SrBiCuS3 in Pnma, at a temperature of 300 K / ML-r²SCAN / isotopically pure lattice thermal conductivity 1.30 W/(m K)
RbNaS2O7 in P-1, temperature: 300 / ML-r²SCAN / mean lattice thermal conductivity with one isotope of each element at 300 K by the Boltzmann equation in r2SCAN 0.66 W/(m K)
Cs4Rb2Hf2O7 in P21/c, temperature: 300 / ML-r²SCAN / mean lattice thermal conductivity with one isotope of each element at 300 K by the Boltzmann equation in r2SCAN 0.52 W/(m K)
Ca4As2S in Pm-3n, at a temperature of 300 K / ML-r2SCAN+rVV10 / isotopically pure lattice thermal conductivity 2.16 W/(m K)